Estimates for ideal, clean interfaces

Q: What does ML-estimated r2SCAN+rVV10 give for Bi2Ru2O7(110) on a BaSnF6(01-12) substrate (remark: this method failed a lab check: work of separation)?
A: The work of separation per unit area is 1 J/m2.

Task: estimate the ML-estimated r2SCAN+rVV10 result for CuPd(110) on LaB6(111) (calcium hexaboride structure) (remark: this method has passed no lab check, and failed one on pairs that react).
Answer: interface separation energy 2.4 J/m2

Task: estimate the ML-estimated r2SCAN+rVV10 result for Pd3Sn(111) on a BiTaO4(010) substrate (remark: this method failed a lab check: work of separation).
Answer: work of separation per unit area 0.8 J/m2

Task: estimate the ML-estimated r2SCAN+rVV10 result for Pm-3m Ti3InN(100) on Pnma YF3(010) (remark: this method failed a lab check: work of separation).
Answer: work of separation per unit area 0.6 J/m2

Q: What does ML-estimated r2SCAN+rVV10 give for P63/mmc Co(0001) on P6/mmm YCu5(10-10)?
A: The work of separation per unit area is 3.3 J/m2.

Q: What does ML-estimated r2SCAN+rVV10 give for P4/mmm BaNb7O9(001) on Pbam PbZrO3(001) (remark: this method failed a lab check: work of separation)?
A: The work of separation per unit area is 2.6 J/m2.

Q: What does ML-estimated r2SCAN+rVV10 give for CaZn2P2(0001) on a HfS3(001) substrate?
A: The work of separation per unit area is 0.4 J/m2.

Q: What does ML-estimated r2SCAN+rVV10 give for Pd7Se4(110) on a RbLaSe2(10-14) substrate (remark: this method failed a lab check: work of separation)?
A: The work of separation per unit area is 0.9 J/m2.

Task: estimate the ML-estimated r2SCAN+rVV10 result for Pm-3m PrMg(100) on P4/nmm LaSF(101) (remark: this method failed a lab check: work of separation).
Answer: work of separation per unit area 1.7 J/m2

Q: What does ML-estimated r2SCAN+rVV10 give for P-6m2 MoP(0001) on Pnma K2SO4(100) (remark: this method failed a lab check: work of separation)?
A: The work of separation per unit area is 0.3 J/m2.

Q: What does ML-estimated r2SCAN+rVV10 give for ZrTe5(010) on a Pr2O2Se(0001) substrate (remark: this method failed a lab check: work of separation)?
A: The work of separation per unit area is 0.4 J/m2.

Task: estimate the ML-estimated r2SCAN+rVV10 result for P-3m1 HfS2(0001) on Fm-3m LiI(111).
Answer: work of separation per unit area 0.3 J/m2

Task: estimate the ML-estimated r2SCAN+rVV10 result for SrMoO3(110) (cubic perovskite type) covered by Ni(111) (remark: this method has passed no lab check, and failed one on pairs that react).
Answer: interface separation energy 2.1 J/m2

Q: What does ML-estimated r2SCAN+rVV10 give for Re(0001) on an YNi2(111) substrate?
A: The work of separation per unit area is 3.6 J/m2.

Task: estimate the ML-estimated r2SCAN+rVV10 result for Ru(10-10) on a Zr5Al3C(10-10) substrate.
Answer: work of separation per unit area 4.7 J/m2

Q: What does ML-estimated r2SCAN+rVV10 give for hexagonal NbN(10-11) on a ScSi(001) substrate?
A: The work of separation per unit area is 2.5 J/m2.

Task: estimate the ML-estimated r2SCAN+rVV10 result for Zr-terminated CaZrO3(010) (orthorhombic perovskite type) covered by AgMg(110) (remark: this method failed a lab check: a work of adhesion's change between two substrates).
Answer: interface separation energy 1.1 J/m2

Q: What does ML-estimated r2SCAN+rVV10 give for Al-terminated Ta2AlC(0001) (211 MAX type) covered by Li(110) (remark: this method has passed no lab check, and failed one on pairs that react)?
A: The interface separation energy is 1.9 J/m2.

Q: What does ML-estimated r2SCAN+rVV10 give for WB(112) on a BiOI(001) substrate (remark: this method failed a lab check: work of separation)?
A: The work of separation per unit area is 0.5 J/m2.

Q: What does ML-estimated r2SCAN+rVV10 give for P6/mmm NbAu2(10-10) on Pnma PtSi(101)?
A: The work of separation per unit area is 3.8 J/m2.

Task: estimate the ML-estimated r2SCAN+rVV10 result for P2/c Lu2WO6(101) on Fm-3m SrO(100).
Answer: work of separation per unit area 1.5 J/m2

Q: What does ML-estimated r2SCAN+rVV10 give for WC(11-20) on a TiO2(110) (P42/mnm) substrate (remark: this method failed a lab check: work of separation)?
A: The work of separation per unit area is 2 J/m2.

Task: estimate the ML-estimated r2SCAN+rVV10 result for HgCdO2(100) on an AlInN2(110) [wurtzite (10-10)] substrate.
Answer: work of separation per unit area 1.5 J/m2

Q: What does ML-estimated r2SCAN+rVV10 give for LaLuO3(100) on a polar orthorhombic ZrO2(110) substrate?
A: The work of separation per unit area is 1.9 J/m2.